Surrogate-model predictions

{"compound": "Pm-3n V3Ge(111) on Cmcm HfTe5(010)", "method": "ML-r²SCAN+rVV10", "work of separation [J/m²]": 1.99}
{"compound": "I4/mcm Co2B(101) on P63/mmc LiO(0001)", "method": "ML-r²SCAN+rVV10", "remark": "this method failed a lab check: work of separation", "work of separation [J/m²]": 0.87}
{"compound": "CoS2 (100) [Pa-3] on a Ba3SnO (110) [Pm-3m] substrate", "method": "ML-r²SCAN+rVV10", "work of separation [J/m²]": 1.41}
{"compound": "TiC (100) [Fm-3m] on a PrCd (100) [Pm-3m] substrate", "method": "ML-r²SCAN+rVV10", "work of separation [J/m²]": 2.15}
{"compound": "Ta5B6 (111) [Cmmm] on a NbP (103) [I41md] substrate", "method": "ML-r²SCAN+rVV10", "work of separation [J/m²]": 3.15}
{"compound": "HgIn (01-12) [R-3m] on a VB2 (10-12) [P6/mmm] substrate", "method": "ML-r²SCAN+rVV10", "work of separation [J/m²]": 2.38}
{"compound": "Ta2Te3 (20-1) [C2/m] on a ZnGa2S4 (100) [I-4] substrate", "method": "ML-r²SCAN+rVV10", "remark": "this method failed a lab check: work of separation", "work of separation [J/m²]": 0.21}
{"compound": "Fm-3m TiN(100) on I4/m Ga2Te5(121)", "method": "ML-r²SCAN+rVV10", "remark": "this method failed a lab check: work of separation", "work of separation [J/m²]": 0.9}
{"compound": "ZnS (0001)A [P63mc] on a TlErS2 (0001) [R-3m] substrate", "method": "ML-r²SCAN+rVV10", "work of separation [J/m²]": 0.33}
{"compound": "AlTaO4 (010) [Pbcn] on a NiF2 (110) [P42/mnm] substrate", "method": "ML-r²SCAN+rVV10", "work of separation [J/m²]": 0.7}
{"compound": "P6/mmm NbAu2(10-10) on Imm2 Cu2SnTe3(101)", "method": "ML-r²SCAN+rVV10", "work of separation [J/m²]": 2.67}
{"compound": "Cu3Ge (001) [Pmmn] on a LaZn5 (10-10) [P6/mmm] substrate", "method": "ML-r²SCAN+rVV10", "work of separation [J/m²]": 2.93}
{"compound": "Nb2B3 (010) [Cmcm] on a TiB2 (10-11) [P6/mmm] substrate", "method": "ML-r²SCAN+rVV10", "work of separation [J/m²]": 4}
{"compound": "Ta2C (0001) [P-3m1] on a Zr (10-10) [P63/mmc] substrate", "method": "ML-r²SCAN+rVV10", "work of separation [J/m²]": 4.82}
{"compound": "I41/amd TiO2(101) on Pbcn CaNb2O6(100)", "method": "ML-r²SCAN+rVV10", "work of separation [J/m²]": 0.76}
{"compound": "Rh(111) on Nb-ended NbB2(0001) (aluminium diboride structure)", "method": "ML-r²SCAN+rVV10", "remark": "this method has passed no lab check, and failed one on pairs that react", "work of separation [J/m²]": 6.22}